Estimates for ideal, clean interfaces

At the ML-predicted r²SCAN+rVV10 level, the orthorhombic TiSi (001)/rhombohedral RbLuO2 (10-14) interface (remark: this method failed a lab check: work of separation) shows a separation work of 1.29 J/m2.
At the ML-predicted r²SCAN+rVV10 level, the D03 Fe3Si (110)/orthorhombic Sb2Se3 (100) interface (remark: this method failed a lab check: work of separation) shows a separation work of 1.68 J/m2.
At the ML-predicted r²SCAN+rVV10 level, the hexagonal Ta3AlC2 (0001)/orthorhombic W2C (010) interface shows a separation work of 5.68 J/m2.
According to ML-predicted r²SCAN+rVV10, the hexagonal NbB2 (10-11)/α-Ti3AlC2 (0001) interface has a separation work of 4.32 J/m2.
According to ML-predicted r²SCAN+rVV10, the C15 YRh2 (100)/tetragonal CoPt (001) interface has a separation work of 4.18 J/m2.
At the ML-predicted r²SCAN+rVV10 level, C2/m TaAs2(20-1) on P63/mmc Ho(10-11) shows a separation work of 3.25 J/m2.
According to ML-predicted r²SCAN+rVV10, the CsCl-type TmTl (111)/cubic Ge (111) interface (remark: this method failed a lab check: work of separation) has a separation work of 2.12 J/m2.
According to ML-predicted r²SCAN+rVV10, the bcc Na (111)/hexagonal AlN (10-10) interface (remark: this method failed a lab check: work of separation) has a separation work of 1.13 J/m2.
According to ML-predicted r²SCAN+rVV10, the tetragonal AgGaS2 (101)/delafossite CuCrO2 (1-102) interface has a separation work of 1.18 J/m2.
At the ML-predicted r²SCAN+rVV10 level, the fcc Ni (100)/cubic ZrC (100) interface shows a separation work of 3.11 J/m2.
According to ML-predicted r²SCAN+rVV10, the hcp Os (10-10)/orthorhombic ScGe (001) interface has a separation work of 3.56 J/m2.
According to ML-predicted r²SCAN+rVV10, the tetragonal Ba2ZrO4 (001)/hexagonal InGaO3 (11-20) interface has a separation work of 1.87 J/m2.
According to ML-predicted r²SCAN+rVV10, the tetragonal FePd (001)/tetragonal CuInS2 (101) interface (remark: this method failed a lab check: work of separation) has a separation work of 2.39 J/m2.
At the ML-predicted r²SCAN+rVV10 level, Fm-3m Mg2Sn(111) on Fm-3m PbS(110) shows a separation work of 0.79 J/m2.
At the ML-predicted r²SCAN+rVV10 level, the hexagonal Be (10-10)/orthorhombic CaH2 (001) interface (remark: this method failed a lab check: work of separation) shows a separation work of 1.3 J/m2.
According to ML-predicted r²SCAN+rVV10, the orthorhombic RuB2 (100)/tetragonal TiAl3 (112) interface has a separation work of 3.59 J/m2.
At the ML-predicted r²SCAN+rVV10 level, the α-Pa (101)/orthorhombic LaOS (201) interface (remark: this method failed a lab check: work of separation) shows a separation work of 2.92 J/m2.
According to ML-predicted r²SCAN+rVV10, the orthorhombic CaZrO3 (001)/cubic Cu3NbSe4 (110) interface has a separation work of 0.91 J/m2.
At the ML-predicted r²SCAN+rVV10 level, the cubic ScB12 (111)/hexagonal SrPd5 (0001) interface shows a separation work of 4.56 J/m2.
According to ML-predicted r²SCAN+rVV10, a film of Pb (001) on spinel-type MgGa2O4 (001) (remark: this method failed a lab check: a work of adhesion's change between two substrates) has an ideal work of separation (W_sep) of 0.44 J/m2.
According to ML-predicted r²SCAN+rVV10, the tetragonal Ni3P (110)/cubic PdCu3 (110) interface has a separation work of 2.87 J/m2.
At the ML-predicted r²SCAN+rVV10 level, F-43m ScNiSb(110) on Fd-3m C(111) shows a separation work of 3.68 J/m2.
At the ML-predicted r²SCAN+rVV10 level, the tetragonal Ir3Si (110)/hexagonal Be (0001) interface shows a separation work of 5.4 J/m2.
At the ML-predicted r²SCAN+rVV10 level, the trigonal B2O3 (01-11)/cubic CsAu (110) interface shows a separation work of 0.42 J/m2.
At the ML-predicted r²SCAN+rVV10 level, a film of W (110) on tugarinovite-type MoO2 (010) (remark: this method has passed no lab check, and failed one on pairs that react) shows an ideal work of separation (W_sep) of 3.26 J/m2.
According to ML-predicted r²SCAN+rVV10, the cubic NaBr (100)/cubic GaN (100) interface has a separation work of 0.58 J/m2.
At the ML-predicted r²SCAN+rVV10 level, the cubic SrPd2 (100)/cubic ScS (100) interface shows a separation work of 1.5 J/m2.
At the ML-predicted r²SCAN+rVV10 level, the tetragonal Ni2B (211)/cubic MgAu (111) interface shows a separation work of 2.6 J/m2.
According to ML-predicted r²SCAN+rVV10, the fcc Al (111)/hcp Er (10-10) interface has a separation work of 2.53 J/m2.
At the ML-predicted r²SCAN+rVV10 level, a film of Al (111) on Al-terminated 211 MAX-type Ta2AlC (0001) (remark: this method has passed no lab check, and failed one on pairs that react) shows an ideal work of separation (W_sep) of 2.37 J/m2.
According to ML-predicted r²SCAN+rVV10, the rhombohedral RbIO3 (11-20)/spinel MgSc2S4 (110) interface has a separation work of 0.73 J/m2.
At the ML-predicted r²SCAN+rVV10 level, the tetragonal Ti5Te4 (110)/B27-TiB (001) interface shows a separation work of 1.84 J/m2.